Estimates for ideal, clean interfaces

We ran ML-r2SCAN+rVV10 on Ta₂O₅ (110) on BaH₂ (001) and found that its work of separation is 1.56 J/m².